Task: estimate the ML model of a dielectric-dependent hybrid+SOC result for a SrTiO$_{3}$/CaSnO$_{3}$ heterostructure, pseudomorphic on PbTiO$_{3}$(001) (remark: this method failed a lab check).
Answer: valence-band edge of SrTiO$_{3}$ above that of CaSnO$_{3}$ 1.1 eV

Q: What does an ML model of a dielectric-dependent hybrid+SOC give for a Ba$_{0.5}$Pb$_{0.5}$SnO$_{3}$/PbTiO$_{3}$ heterostructure, pseudomorphic on KTaO$_{3}$(001) (remark: this method failed a lab check)?
A: The valence-band edge of Ba$_{0.5}$Pb$_{0.5}$SnO$_{3}$ above that of PbTiO$_{3}$ is -0.9 eV.

Q: What does an ML model of a dielectric-dependent hybrid+SOC give for a β-Al$_{1.5}$In$_{0.25}$Ga$_{0.25}$O$_{3}$/β-Al$_{0.75}$In$_{0.5}$Ga$_{0.75}$O$_{3}$ heterostructure, pseudomorphic on β-Ga$_{2}$O$_{3}$(−201) (remark: this method failed a lab check)?
A: The valence-band edge of β-Al$_{1.5}$In$_{0.25}$Ga$_{0.25}$O$_{3}$ above that of β-Al$_{0.75}$In$_{0.5}$Ga$_{0.75}$O$_{3}$ is -0.5 eV.

Q: What does an ML model of a dielectric-dependent hybrid+SOC give for a β-AlIn$_{0.25}$Ga$_{0.75}$O$_{3}$/β-(Al$_{0.75}$In$_{0.25}$)$_{2}$O$_{3}$ heterostructure, pseudomorphic on β-AlIn$_{0.5}$Ga$_{0.5}$O$_{3}$(010) (remark: this method failed a lab check)?
A: The valence-band edge of β-AlIn$_{0.25}$Ga$_{0.75}$O$_{3}$ above that of β-Al$_{1.5}$In$_{0.5}$O$_{3}$ is 0.2 eV.

Q: What does an ML model of a dielectric-dependent hybrid+SOC give for a Ba$_{0.5}$Pb$_{0.5}$HfO$_{3}$/LaScO$_{3}$ heterostructure, pseudomorphic on GdScO$_{3}$(001) (remark: this method failed a lab check)?
A: The valence-band edge of Ba$_{0.5}$Pb$_{0.5}$HfO$_{3}$ above that of LaScO$_{3}$ is 0.5 eV.

Q: What does an ML model of a dielectric-dependent hybrid+SOC give for a Sr$_{0.5}$Pb$_{0.5}$HfO$_{3}$/KTaO$_{3}$ heterostructure, pseudomorphic on KTaO$_{3}$(001) (remark: this method failed a lab check)?
A: The valence-band edge of Sr$_{0.5}$Pb$_{0.5}$HfO$_{3}$ above that of KTaO$_{3}$ is 1.0 eV.

Task: estimate the ML model of a dielectric-dependent hybrid+SOC result for Ba0.5Ca0.5ZrO3/La0.5Bi0.5In0.5Y0.5O3 on SrTiO3(001) (remark: this method failed a lab check).
Answer: valence-band edge of Ba$_{0.5}$Ca$_{0.5}$ZrO$_{3}$ above that of La$_{0.5}$Bi$_{0.5}$In$_{0.5}$Y$_{0.5}$O$_{3}$ -1.3 eV

Task: estimate the ML model of a dielectric-dependent hybrid+SOC result for a β-(In$_{0.25}$Ga$_{0.75}$)$_{2}$O$_{3}$/β-Al$_{0.5}$In$_{0.25}$Ga$_{1.25}$O$_{3}$ heterostructure, pseudomorphic on β-Al$_{0.5}$In$_{0.5}$GaO$_{3}$(010) (remark: this method failed a lab check).
Answer: valence-band edge of β-In$_{0.5}$Ga$_{1.5}$O$_{3}$ above that of β-Al$_{0.5}$In$_{0.25}$Ga$_{1.25}$O$_{3}$ -0.1 eV

Q: What does an ML model of a dielectric-dependent hybrid+SOC give for a β-Al$_{0.25}$In$_{0.5}$Ga$_{1.25}$O$_{3}$/β-(Al$_{0.375}$Ga$_{0.625}$)$_{2}$O$_{3}$ heterostructure, pseudomorphic on β-Al$_{1.25}$In$_{0.5}$Ga$_{0.25}$O$_{3}$(−201) (remark: this method failed a lab check)?
A: The valence-band edge of β-Al$_{0.25}$In$_{0.5}$Ga$_{1.25}$O$_{3}$ above that of β-Al$_{0.75}$Ga$_{1.25}$O$_{3}$ is 0.4 eV.

Q: What does an ML model of a dielectric-dependent hybrid+SOC give for a Ba$_{0.5}$Sr$_{0.5}$TiO$_{3}$/BiGa$_{0.25}$Sc$_{0.75}$O$_{3}$ heterostructure, pseudomorphic on SrZr$_{0.25}$Ti$_{0.75}$O$_{3}$(001) (remark: this method failed a lab check)?
A: The valence-band edge of Ba$_{0.5}$Sr$_{0.5}$TiO$_{3}$ above that of BiGa$_{0.25}$Sc$_{0.75}$O$_{3}$ is -0.7 eV.

Task: estimate the ML model of a dielectric-dependent hybrid+SOC result for a NaTa$_{0.25}$Sb$_{0.75}$O$_{3}$/KTa$_{0.5}$Sb$_{0.5}$O$_{3}$ heterostructure, pseudomorphic on BaTiO$_{3}$(001) (remark: this method failed a lab check).
Answer: valence-band edge of NaTa$_{0.25}$Sb$_{0.75}$O$_{3}$ above that of KTa$_{0.5}$Sb$_{0.5}$O$_{3}$ 0.0 eV

Q: What does an ML model of a dielectric-dependent hybrid+SOC give for β-Al0.5In0.25Ga1.25O3/β-Al1.25In0.5Ga0.25O3 on β-Al1.25Ga0.75O3(010) (remark: this method failed a lab check)?
A: The valence-band edge of β-Al$_{0.5}$In$_{0.25}$Ga$_{1.25}$O$_{3}$ above that of β-Al$_{1.25}$In$_{0.5}$Ga$_{0.25}$O$_{3}$ is 0.2 eV.

Q: What does an ML model of a dielectric-dependent hybrid+SOC give for a β-(Al$_{0.375}$Ga$_{0.625}$)$_{2}$O$_{3}$/β-Al$_{0.5}$In$_{0.25}$Ga$_{1.25}$O$_{3}$ heterostructure, pseudomorphic on β-AlGaO$_{3}$(010) (remark: this method failed a lab check)?
A: The valence-band edge of β-Al$_{0.75}$Ga$_{1.25}$O$_{3}$ above that of β-Al$_{0.5}$In$_{0.25}$Ga$_{1.25}$O$_{3}$ is -0.1 eV.

Q: What does an ML model of a dielectric-dependent hybrid+SOC give for a PbTiO$_{3}$/PbSnO$_{3}$ heterostructure, pseudomorphic on NaTaO$_{3}$(001) (remark: this method failed a lab check)?
A: The valence-band edge of PbTiO$_{3}$ above that of PbSnO$_{3}$ is 0.6 eV.

Q: What does an ML model of a dielectric-dependent hybrid+SOC give for a SrGeO$_{3}$/PbSnO$_{3}$ heterostructure, pseudomorphic on SrSnO$_{3}$(001) (remark: this method failed a lab check)?
A: The valence-band edge of SrGeO$_{3}$ above that of PbSnO$_{3}$ is -0.4 eV.

Q: What does an ML model of a dielectric-dependent hybrid+SOC give for a SrZrO$_{3}$/BaHf$_{0.75}$Sn$_{0.25}$O$_{3}$ heterostructure, pseudomorphic on PbSnO$_{3}$(001) (remark: this method failed a lab check)?
A: The valence-band edge of SrZrO$_{3}$ above that of BaHf$_{0.75}$Sn$_{0.25}$O$_{3}$ is 0.0 eV.